At the ML-r2SCAN with HSE06 band edges level, V on Ti's site in In2Ti2O7 [C2/m] (remark: further charges may be stable) shows a (+/0) CTL above the VBM of 3.3 eV.

According to ML-DFT-HSE06, Cl on O's site in TiO2 [C2/m] (remark: further charges may be stable) has a (+/0) CTL above the VBM of 3.9 eV.

According to ML-DFT-HSE06, interstitial O in SrCaAl2Nb2O10 [Pc] (remark: further charges may be stable) has a (+/0) CTL above the VBM of 1.3 eV.

According to ML-DFT-HSE06, an Ir_{Zn} center in ZnSiAsP [Cc] (remark: further charges may be stable) has a (+/0) CTL above the VBM of 0.7 eV.

At the ML-DFT-HSE06 level, a Nb_{Zr} center in Pb2ZrSiO6 [R3m] (remark: further charges may be stable) shows a (+/0) CTL above the VBM of 3.2 eV.

According to ML-r2SCAN with HSE06 band edges, a Se_{P} center in IrP3 [Im-3] (remark: further charges may be stable) has a (+/0) CTL above the VBM of 0.1 eV.

At the ML-DFT-HSE06 level, a Se_{i} center in PaHTeSe [R3m] (remark: further charges may be stable) shows a (+/0) CTL above the VBM of 0.5 eV.

According to ML-DFT-HSE06, a Gd_{Zn} center in ZnS [P63mc] (remark: further charges may be stable; 4f levels left out) has a (+/0) CTL above the VBM of 3.4 eV.